{"compound": "Hf7TiSi3Ge21", "space_group": "P-4b2", "method": "ML-r²SCAN", "single-crystal elastic constant C12 [GPa]": 75}
{"compound": "rhombohedral chromium molybdenum silicide CrMo₃Si₄", "space_group": "R3, rhombohedral", "method": "ML-r²SCAN", "largest sphere-integrated spin magnetisation [Bohr magnetons]": 1.98}